Properties predicted by machine learning for possibly hypothetical materials (not calculations).

1. Ta6Mo5Zn (space group Immm), (011) surface: ML-r²SCAN γ_surf 2.9 J m⁻²
2. In0.25Al0.75As0.375Sb0.625/AlSb on InAs(001): ML-HSE06 + spin-orbit coupling (remark: this method failed a lab check) conduction band lineup (second layer measured from the first layer) 0.1 eV
3. Y (0001)/ZrO₂ (210) (polar orthorhombic hafnia type) interface: ML-r²SCAN+rVV10 with HSE06 band edges Ec − EF at the interface 0.9 eV
4. molybdenum sulfide selenide (space group P6̄m2, no. 187), Mn_Mo: ML-r²SCAN+rVV10 with HSE06 band edges (remark: further charges may be stable) trap level Et − Ev (+1/0) 0.3 eV
5. lanthanum niobate (space group Cmc2₁, no. 36): ML-HSE06 ε∞ 4.6
6. HfMgIn₂SnSe₇ (space group Cmm2, no. 35): ML-r²SCAN+rVV10 shear modulus μ 19 GPa
7. Fe₄Co₂Si₂O₁₃ (space group P2₁, no. 4): ML-r²SCAN+U hole eff. mass 6 m_e
8. ZnTe₂ (space group P4̄2₁m, no. 113): ML-r²SCAN and r²SCAN+rVV10 static k value 13